Machine-learning estimates, not calculations

With estimated r²SCAN, we obtain for migration of the vanadium interstitial in cubic SiC (F-43m, #216) (3C, 1+ charge state) a migration barrier of 2.79 eV.